Estimates for ideal, clean interfaces

Pmmn Cu3Sn(001)/R-3m Bi2Se3(0001) interface by surrogate r²SCAN+rVV10 (remark: this method failed a lab check: work of separation) → ideal work of separation 0.38 J/m2
P63/mmc MnBi(10-10)/Fm-3m HfB12(110) interface by surrogate r²SCAN+rVV10 → ideal work of separation 2.25 J/m2
Cmcm FeAl6(001)/P21/m TaSe3(001) interface by surrogate r²SCAN+rVV10 → ideal work of separation 1.31 J/m2
I4/mmm Pa(110) on I41/amd ScVO4(101) by surrogate r²SCAN+rVV10 (remark: this method failed a lab check: work of separation) → ideal work of separation 2.8 J/m2
P42/mnm IrO2(101) on Fm-3m CoSi2(110) by surrogate r²SCAN+rVV10 → ideal work of separation 3.66 J/m2
Pm-3m LaPb3(110)/R-3 Ba2BiSbO6(11-20) interface by surrogate r²SCAN+rVV10 (remark: this method failed a lab check: work of separation) → ideal work of separation 1.44 J/m2
P63/mmc Mg(10-10)/I-42d AgGaS2(101) interface by surrogate r²SCAN+rVV10 (remark: this method failed a lab check: work of separation) → ideal work of separation 1.41 J/m2
Pm-3m LuMg(111) on P63/mmc CaIn2P2(0001) by surrogate r²SCAN+rVV10 (remark: this method failed a lab check: work of separation) → ideal work of separation 2.7 J/m2
Im-3m W(110)/P-31m PbSb2O6(10-11) interface by surrogate r²SCAN+rVV10 (remark: this method failed a lab check: work of separation) → ideal work of separation 2.66 J/m2
Fd-3m TiW(111) [bcc (111)]/Pm-3m LuMg(111) interface by surrogate r²SCAN+rVV10 → ideal work of separation 3.48 J/m2
P4/nmm TaMoN(001)/Fm-3m Cu(100) interface by surrogate r²SCAN+rVV10 → ideal work of separation 2.05 J/m2
Pm-3m VRh3(111)/P-31c Ti3O(10-10) interface by surrogate r²SCAN+rVV10 → ideal work of separation 4.41 J/m2
P6/mmm NbB2(0001)/R-3m KYS2(0001) interface by surrogate r²SCAN+rVV10 (remark: this method failed a lab check: work of separation) → ideal work of separation 0.47 J/m2
I4/mmm NbGa3(001) on Fm-3m LaSe(100) by surrogate r²SCAN+rVV10 → ideal work of separation 1.58 J/m2
R-3m PdCoO2(0001)/R-3m CuAlO2(11-20) interface by surrogate r²SCAN+rVV10 (remark: this method failed a lab check: work of separation) → ideal work of separation 2.26 J/m2
Pna21 CdP2(100)/Cmc21 Ge2ON2(110) interface by surrogate r²SCAN+rVV10 → ideal work of separation 1.63 J/m2
I4/mmm Ca4Bi2O(001) on Pm-3m KZnF3(100) by surrogate r²SCAN+rVV10 → ideal work of separation 0.93 J/m2
Pm-3m TiRu(100)/P4/mbm Nb3Si2(111) interface by surrogate r²SCAN+rVV10 → ideal work of separation 4.63 J/m2
P-421c Pd4Se(110)/R-3m Ti5Al2C3(0001) interface by surrogate r²SCAN+rVV10 → ideal work of separation 5.14 J/m2
Pm-3m YbHg(111)/F-43m AlSb(100) interface by surrogate r²SCAN+rVV10 (remark: this method failed a lab check: work of separation) → ideal work of separation 1.67 J/m2
P63/mmc Be(10-10)/Fm-3m ZrN(100) interface by surrogate r²SCAN+rVV10 → ideal work of separation 2.14 J/m2
F-43m CdS(110) on Fm-3m PbSe(110) by surrogate r²SCAN+rVV10 → ideal work of separation 0.81 J/m2
P63/mmc PdTe(0001)/Pm-3m LaPd3(100) interface by surrogate r²SCAN+rVV10 → ideal work of separation 2.54 J/m2
Pnma PdSi(111)/P-3m1 MgBr2(0001) interface by surrogate r²SCAN+rVV10 (remark: this method failed a lab check: work of separation) → ideal work of separation 0.3 J/m2
Pm-3m ErMg(100)/I41/a CaZnF4(001) interface by surrogate r²SCAN+rVV10 (remark: this method failed a lab check: work of separation) → ideal work of separation 2.85 J/m2
Fm-3m SrO(100)/P21/c Ca3WO6(001) interface by surrogate r²SCAN+rVV10 → ideal work of separation 0.89 J/m2
P4/mmm FePd(101)/Pm-3m Cu3Au(111) interface by surrogate r²SCAN+rVV10 → ideal work of separation 3.4 J/m2
Im-3m Mo(110)/P42/mnm IrO2(101) interface by surrogate r²SCAN+rVV10 → ideal work of separation 4.91 J/m2
Fm-3m Rh(100)/Pnma YScO3(100) interface by surrogate r²SCAN+rVV10 (remark: this method failed a lab check: work of separation) → ideal work of separation 1.93 J/m2
Pmn21 Ag3PS4(100) on Fm-3m Li3Sb(110) by surrogate r²SCAN+rVV10 → ideal work of separation 1.19 J/m2
P63/mmc Ti(10-10)/C2/m TaAs2(20-1) interface by surrogate r²SCAN+rVV10 → ideal work of separation 3.8 J/m2
Fm-3m Pt(100)/Fm-3m BaTe(100) interface by surrogate r²SCAN+rVV10 (remark: this method failed a lab check: work of separation) → ideal work of separation 1.82 J/m2